These calculated values have been blurred a little, so none is exact.

Result for a Ga monovacancy next to substitutional In on the Ga site (V_Ga–In_Ga) in beta-Ga2O3 (remark: In_Ga–v_Ga can rearrange into a lower defect), approximate PBE0 level, transition level above valence band (-1/-2): about 2.4 eV.
This section concerns the O self-interstitial next to substitutional Hf on the Al site (O_i–Hf_Al) in α-Al2O3 (R-3c, #167), whose transition level above valence band (+2/+1) in approximate r2SCAN is about 0.05 eV.
Evaluating the partition energy (inside In0.5Al0.5As less inside In0.5Ga0.5As) for Cd in place of Al, Ga or In at the interface of In0.5Al0.5As on In0.5Ga0.5As(001) (1.44×10¹⁴ per cm²) with approximate HSE06 gives 0.1 eV.
We consider the indium dopant replacing silicon at site 4 of atomic plane 3 (coordinated by 4 Si) at the interface between silicon and amorphous Ni0.50Si0.50, sample 3, for which the approximate r2SCAN (VASP, relaxed, spin orbit: False) segregation energy from the bulk is -0.24 eV.
Approximate r2SCAN transition level above valence band (+2/+1) for a Na interstitial defect next to substitutional C on the Si site (Na_i–C_Si) in alpha-quartz SiO2 (P3221, #154) (remark: C_Si–Na_i can rearrange into a lower defect): -0.4 eV.
In approximate r2SCAN+rVV10 with HSE06 band edges, the hole barrier from the lower sheet into the upper associated with a WTe2/Mo0.75W0.25Te2 heterobilayer (remark: this method failed a lab check: barrier for holes) is -0.04 eV.
With exchange and correlation described by approximate r2SCAN+rVV10 with HSE06 band edges, the conduction offset (film less substrate) for an InSb(110) (F-43m)/Sr3Ti2O7(001) (I4/mmm) stack is -2.32 eV.
The entry for a MgGeN2(010) (Pna21)/MgIn2S4(100) (Fd-3m) stack records the approximate r2SCAN+rVV10 with HSE06 band edges valence offset (film less substrate) as -0.18 eV.
When an oxygen–gallium divacancy (V_O–V_Ga) in beta-Ga2O3 (remark: v_Ga–v_O can rearrange into a lower defect; v_Ga can rearrange into a lower defect) is treated with approximate HSE06, the binding energy (positive if they attract) (between neutral defects) is 5.72 eV.
